# Neural-network predictions for possibly hypothetical materials (not calculations)

With ML-DFT-r2SCAN, we obtain for V2Ga5 on InAlAs2(110) an energy per unit interface area of 1.09 J/m2. Calculations on trigonal Sc3ZnGa2 (P-3m1) with ML-DFT-r2SCAN yield an electron-phonon resistivity at 300 K of 39.5 μΩ-cm.